cadmium germanium diarsenide (Pca2_1)
functional: ML-r²SCAN
predicted E_g: 0.30 eV

film of Co (0001) on Pt2Si (100)
functional: ML-r2SCAN+rVV10
remark: this method failed a lab check
interface separation energy: 3.61 J/m²

cubic Zn2Ti3O8, Co_Ti
functional: an ML model of the study of a defect (r2SCAN, against HSE06's band edges)
remark: further charges may be stable
defect formation energy at mid-gap under the most favorable growth conditions: 1.06 eV

ordered In0.125Al0.875N (Cm), N diffusion via vacancies, ion charge: -3, path: the easiest
functional: ML-HSE06 on a learned potential's paths
migration barrier: 2.67 eV

RbSm5C8N3 (P3m1), (0001) surface plane
functional: ML-r2SCAN+rVV10
work function: 2.15 eV

InAs0.5P0.5/In0.625Al0.3125Ga0.0625As on Al0.1875Ga0.8125Sb(001)
functional: ML-HSE06 + spin-orbit coupling
remark: this method failed a lab check
conduction band discontinuity ΔE_c (positive if higher in In0.625Al0.3125Ga0.0625As): 0.15 eV

Ra3Ru2O7 (Ccce), single Ru ↔ Ra site swap, charge: 0
functional: ML-r²SCAN
swap energy ΔE_swap for two nearby atoms: 5.41 eV

PrO(NO3) (P-62c)
functional: ML-r²SCAN
electronic dielectric permittivity ε_el (r2SCAN meta-GGA): 3.43